Neural-network predictions for real and hypothetical materials:

ML-r²SCAN+rVV10 run on Nb2O5–Ga2O3–TiO2 glass (64.5 mol% Nb2O5, 22.4 mol% Ga2O3, 13.1 mol% TiO2) (remark: a learned potential made the glass) finished: mass density ρm = 4.33 g/cm^3